{"formula": "Zn(0001) coating on zircon-type ScPO₄(100)", "xc": "ML-r2SCAN+rVV10 with HSE06 band edges", "electron injection barrier [eV]": 1.70}
{"formula": "AsSbO₄", "sg": "I4₁md", "xc": "ML-r2SCAN, quasi-harmonic to first order", "mean linear thermal expansion coefficient at 300 K from r2SCAN [ppm/°C]": 9.5}
{"formula": "non-crystalline aluminum silicon oxynitride (Al₀.₇₇Si₀.₂₃O₀.₉₈₃N₀.₄₂₁)", "xc": "ML-r2SCAN+rVV10", "remark": "a learned potential made the glass", "tensile modulus [GPa]": 173}
{"formula": "film of Pt₂Si on SiGe(001)", "xc": "ML-r2SCAN with HSE06 band edges", "remark": "this method failed a lab check", "electron injection barrier [eV]": 0.81}
{"formula": "Im-3m V(100) on F-43m BeS(110)", "xc": "ML-r2SCAN+rVV10 with HSE06 band edges", "remark": "this method failed a lab check", "electron injection barrier [eV]": 1.23}
{"formula": "RbAl(SeO3)2", "sg": "P-1", "case": "(301) surface", "xc": "ML-r2SCAN", "surface energy γ [J m-2]": 0.34}
{"formula": "CdS0.8125Se0.1875/InAs0.0625P0.9375 on GaAs(001)", "xc": "ML-HSE06 with spin–orbit coupling", "remark": "this method failed a lab check", "CBO (InAs₀.₀₆₂₅P₀.₉₃₇₅ relative to CdS₀.₈₁₂₅Se₀.₁₈₇₅) [eV]": 0.36}
{"formula": "KTaO₃/Ba₀.₅Ca₀.₅TiO₃ heterojunction, strained to LaScO₃ (001)", "xc": "an ML model of a dielectric-dependent hybrid with spin–orbit coupling", "remark": "this method failed a lab check", "VBO (KTaO₃ relative to Ba₀.₅Ca₀.₅TiO₃) [eV]": -0.25}
{"formula": "Al-V-Sn-Au compound AlVSn₃Au₃", "sg": "Pnma", "xc": "ML-r2SCAN", "free-carrier plasma frequency [eV]": 3.10}
{"formula": "β-(Al₀.₆₂₅Ga₀.₃₇₅)₂O₃/β-Al₁.₅In₀.₂₅Ga₀.₂₅O₃ heterojunction, strained to β-Al₁.₂₅Ga₀.₇₅O₃ (001)", "xc": "an ML model of a dielectric-dependent hybrid with spin–orbit coupling", "remark": "this method failed a lab check", "VBO (β-Al₁.₂₅Ga₀.₇₅O₃ relative to β-Al₁.₅In₀.₂₅Ga₀.₂₅O₃) [eV]": 0.02}
{"formula": "Mg-Ta-Pd compound Mg₄TaPd₅", "sg": "P4/mmm", "case": "(0 0 1) face", "xc": "ML-r2SCAN", "surface energy γ [J m-2]": 1.39}
{"formula": "titanium gold arsenide Ti₂Au₅As₂", "sg": "P6̄", "case": "(123̄1) face", "xc": "ML-r2SCAN+rVV10", "surface energy γ [J m-2]": 1.11}
{"formula": "amorphous SiO₂/HfO₂ stack with an oxide layer whose cations are 75% tellurium and 25% tantalum", "xc": "ML-r2SCAN", "remark": "a learned potential made the glass; this method failed a lab check; the HfO2 is largely crystalline", "Vth change [V]": -0.823}
{"formula": "Na₆V₂Co₂GeP₂O₁₈", "sg": "P1̄", "xc": "ML-r2SCAN", "predicted bandgap [eV]": 1.35}
{"formula": "film of NbC on ZnO(0001̄)", "xc": "ML-r2SCAN with HSE06 band edges", "remark": "this method failed a lab check", "electron injection barrier [eV]": 0.08}
{"formula": "P21/m HfSe3(001) on Pnma SnS(100)", "xc": "ML-r2SCAN+rVV10 with HSE06 band edges", "VBO (HfSe₃ relative to SnS) [eV]": -0.61}
{"formula": "ordered Hg₀.₂₅Cd₀.₇₅Te", "sg": "P4̄3m", "case": "Li substitutional on Hg (Li_Hg), at the chemical potential limit most favorable to the defect", "xc": "ML-r2SCAN+rVV10 with HSE06 band edges", "remark": "further charges may be stable", "E_form (E_F at midgap) [eV]": 0.24}
{"formula": "non-crystalline La₀.₈₂Si₀.₁₅Sc₀.₀₃Ox", "xc": "ML-r2SCAN with HSE06's shift", "remark": "a learned potential made the glass; this method failed a lab check", "predicted band gap energy by the Tauc method [eV]": 5.21}
{"formula": "ZnSe₂O₅", "sg": "Pbcn", "xc": "ML-r2SCAN", "CBM effective mass [m₀]": 1.15}
{"formula": "GaAsSb (Sb content 12.5%)/In₀.₁₈₇₅Al₀.₃₁₂₅Ga₀.₅As heterojunction, strained to In₀.₃₇₅Al₀.₆₂₅As (001)", "xc": "ML-HSE06 with spin–orbit coupling", "remark": "this method failed a lab check", "VBO (GaAs₀.₈₇₅Sb₀.₁₂₅ relative to In₀.₁₈₇₅Al₀.₃₁₂₅Ga₀.₅As) [eV]": 0.32}
{"formula": "Sr-Os-Ir compound Sr₂Os₃Ir", "sg": "Pnma", "xc": "ML-r2SCAN", "bulk modulus B [GPa]": 115}
{"formula": "calcium magnesium zinc silicide CaMgZn₂Si₂", "sg": "P3̄m1", "xc": "ML-r2SCAN", "predicted bandgap [eV]": 0.00}
{"formula": "Ti2Al12Zn3Pt", "sg": "P3m1", "xc": "ML-r2SCAN", "free-carrier plasma frequency [eV]": 3.56}
{"formula": "crystalline W₃Ir on an a-HfO₂ substrate, with 2 O/nm² at the interface", "xc": "ML-r2SCAN", "remark": "a learned potential made the glass", "ideal work of separation with unrelaxed surfaces [J m-2]": 3.08}